Machine-learning estimates, not calculations

Task: estimate the ML-HSE06 result for interstitial Co next to interstitial H in bixbyite Sc2O3.
Answer: complex binding energy for total charge +2 -0.01 eV